Predictions of a model fitted to DFT (not calculations):

the Ca(SH)2 homobilayer was studied in ML-r²SCAN+rVV10 (remark: this method failed a lab check), where its separation energy per unit area equals 0.29 J/m². the VPS3 homobilayer was studied in ML-r²SCAN+rVV10 (remark: this method failed a lab check), where its separation energy per unit area equals 0.26 J/m².